A fitted model's guesses for possibly hypothetical materials (not simulated directly):

We ran ML-r²SCAN with HSE06 band edges on the LaH2–InGaAs2(001) interface (remark: this method failed a lab check) and found that its n-type Schottky barrier height is -0.42 eV.